Estimated by a model fitted to DFT

crystal & case & method & result \\
\hline
α-Al2O3 & complex of the La-on-Al substitution and a single Re atom replacing Al at nearest-neighbour separation & ML-predicted HSE06 & energy released by the reaction La_Al(0) + Re_Al(+2) → La_Al–Re_Al(+2) 0.35 eV \\
monoclinic HfO2 & complex of one Re atom in place of a host Hf atom and F at an interstitial site at nearest-neighbour separation & estimated HSE06 & binding energy of the +1 complex 0.64 eV \\
4H-SiC & B atom occupying a C site next to interstitial Na & ML-predicted HSE06 & complex binding energy with E_F at the valence band's top 0.37 eV \\